Estimates, from a fitted model

# ML-estimated band gap energy [eV]; ML-estimated volume per atom [Å³ per atom]; ML-estimated shear modulus [GPa]
Cs2Cd0.3Hg5.7S7, 1.66 28 13
monoclinic Ba5Te4Br2O12 (C2/c), 3.75 20 20
Sb1.97Ni0.03S3, 1.65 24 16
Ge4P4Ru, 1.46 17.8 71
AgGaSeTe, 1.44 27 17
Si0.92Ge0.08SbS3, 1.94 24 13
monoclinic Ce3Cd1.96Zn0.04As6 (C2/m), 0.45 24 36
Nd2BeVO6, 1.10 11.4 71
hexagonal KSrBe2B1.5Au0.5O6F (P63/m), 3.64 12.1 40
MoS1.8Te0.2, 1.62 18.4 40
Ce5P2S8.73O0.27Cl3, 2.44 24 24
Cd4Te7, 1.04 31 16
Y0.25Er0.75Cd3P3, 1.03 23 35
Sr4Sc2In2Sb2Se13, 1.66 27 22
Mo0.26W0.74O1.3Se0.7, 1.36 14.8 56
hexagonal Ca0.7Zn0.3O (P63mc), 4.74 13.3 56
Cs2K2Eu2CrO8, 2.38 18.8 22
EuHgSiTe4, 1.36 33 13
Au3Bi6Se10I, 0.64 27 16
Cs2AgBi0.46Sb0.54Br6, 2.14 36 9
CsAg3Te2, 0.87 30 10
Mg0.4Mn0.6GeN2 (Pna21), 2.74 11.9 80
Mg6Cd2Si3S14, 3.77 21 28
rhombohedral Al7S10 (R32), 3.93 18.3 44